Surrogate-model predictions

{"formula": "fluorite CaF2", "case": "substitutional Mo on the Ca site immediately neighbouring N substituting for F", "xc": "ML-HSE06", "energy gain upon Mo_Ca(+2) + N_F(+2) → Mo_Ca–N_F(+4) [eV]": -0.92}
{"formula": "bixbyite In2O3", "case": "Ge on In's site next to Te on O's site", "xc": "ML-HSE06", "binding energy (attraction positive) for Ge_In(+1) + Te_O(+4) → Ge_In–Te_O(+5) [eV]": -0.45}
{"formula": "alpha-Al2O3", "sg": "R-3c", "case": "Ga on O's site next to La on Al's site", "xc": "ML-estimated HSE06", "energy released by the reaction Ga_O(-2) + La_Al(0) → Ga_O–La_Al(-2) [eV]": 0.64}
{"formula": "cubic ZnTe", "case": "interstitial Be as a nearest neighbour of a single P atom replacing Te", "xc": "surrogate HSE06", "binding energy in the neutral charge state [eV]": 1.78}
{"formula": "wurtzite GaN", "case": "complex of Li at a Ga site and Mo on the Ga site", "xc": "estimated HSE06", "binding energy of the pair in charge state -1 [eV]": 1.21}
{"formula": "3C-SiC", "case": "Al_Si substitutional defect next to the N-on-C substitution", "xc": "surrogate HSE06", "binding energy with the Fermi level at the conduction band's bottom [eV]": 0.95}
{"formula": "diamond cubic Si", "sg": "Fd-3m", "case": "palladium at a silicon site beside substitutional gold on the silicon sublattice", "xc": "estimated HSE06", "fixed-charge binding energy for Au_Si(-1) + Pd_Si(-1) → Au_Si–Pd_Si(-2) [eV]": 1.37}
{"formula": "monoclinic ZrO2", "sg": "P21/c", "case": "nearest-neighbour configuration of the O_Zr substitutional defect and a single P atom replacing O", "xc": "ML-estimated HSE06", "charge-conserving binding energy for O_Zr(0) + P_O(+1) → O_Zr–P_O(+1) [eV]": 4.14}
{"formula": "wurtzite AlN", "case": "zinc replacing an aluminum atom beside iron on the aluminum site", "xc": "ML-HSE06", "binding energy of the -1 complex [eV]": 0.09}
{"formula": "HfSiO4", "sg": "I41/amd", "case": "C_Si-Ga_Hf pair", "xc": "surrogate HSE06", "binding energy (positive if they attract) (Fermi level at the conduction band's bottom) [eV]": -0.95}
{"formula": "rutile (TiO2)", "case": "complex of a Cl_O substitution and Li substituting for Ti", "xc": "ML-estimated HSE06", "binding energy for E_F pinned at the host's own trapped hole's level [eV]": 1.24}
{"formula": "monoclinic HfO2", "case": "complex of the Cd-on-Hf substitution and the Lu-on-Hf substitution at nearest-neighbour separation", "xc": "estimated HSE06", "energy released by the reaction Cd_Hf(0) + Lu_Hf(0) → Cd_Hf–Lu_Hf(0) [eV]": 0.84}
{"formula": "β-Ga2O3", "case": "nearest-neighbour pair of Ba substituting for Ga and the Mg_Ga substitutional defect", "xc": "ML-estimated HSE06", "binding energy (positive if they attract) (between neutral defects) [eV]": 0.96}
{"formula": "cubic diamond (C)", "case": "vacant C site adjacent to Sb on the C sublattice", "xc": "ML-HSE06", "energy lowering upon pairing, Sb_C(+1) + v_C(-1) → Sb_C–v_C(0) [eV]": 9.06}
{"formula": "orthorhombic Si2N2O", "case": "Al on the Si site paired with a Hf atom occupying a Si site", "xc": "ML-predicted HSE06", "binding energy (positive if they attract) (Al_Si(-1) + Hf_Si(-2) → Al_Si–Hf_Si(-3)) [eV]": -0.98}
{"formula": "SiGe, ordered as zinc blende (the real alloy is random)", "case": "Hf occupying one Ge site paired with a single Fe interstitial at nearest-neighbour distance", "xc": "ML-estimated HSE06", "binding energy (positive if they attract) (Hf_Ge(0) + Fe_i(0) → Hf_Ge–Fe_i(0)) [eV]": 0.31}
{"formula": "crystalline InGaZnO4, with Ga and Zn ordered in rows", "case": "Mn_Zn-N_i pair", "xc": "surrogate HSE06", "binding energy of the neutral pair [eV]": 0.56}
{"formula": "β-Si3N4", "sg": "P63/m", "case": "complex of Ta occupying one Si site and the Cr_i defect at nearest-neighbour separation", "xc": "ML-estimated HSE06", "equilibrium binding energy at mid-gap [eV]": 0.52}
{"formula": "bixbyite Y2O3", "case": "Mg on Y's site next to Si on Y's site", "xc": "ML-estimated HSE06", "binding energy (positive if they attract) (Mg_Y(0) + Si_Y(+1) → Mg_Y–Si_Y(+1)) [eV]": 0.8}
{"formula": "Hf0.5Zr0.5O2 in hafnia's polar orthorhombic form, with Hf and Zr in alternate (001) planes", "case": "Li on Zr's site next to N on O's site", "xc": "estimated HSE06", "neutral-state association energy [eV]": 3.96}
{"formula": "rhombohedral perovskite LaAlO3", "case": "Na at an interstitial site as a nearest neighbour of one Mg atom in place of a host La atom", "xc": "ML-estimated HSE06", "fixed-charge binding energy for Mg_La(-1) + Na_i(+1) → Mg_La–Na_i(0) [eV]": 0.63}
{"formula": "cubic BN", "case": "C on N's site next to interstitial K", "xc": "ML-predicted HSE06", "pair binding energy (C_N(-1) + K_i(+1) → C_N–K_i(0)) [eV]": 1.04}
{"formula": "zinc-blende ZnS", "sg": "F-43m", "case": "substitutional As on the Zn sublattice paired with Ti replacing a Zn atom", "xc": "ML-HSE06", "binding energy associated with As_Zn(-1) + Ti_Zn(0) → As_Zn–Ti_Zn(-1) [eV]": 0.37}
{"formula": "zinc-blende AlAs", "case": "interstitial Co with S on the As sublattice as its nearest neighbour", "xc": "estimated HSE06", "charge-conserving binding energy for S_As(+1) + Co_i(+1) → S_As–Co_i(+2) [eV]": -0.44}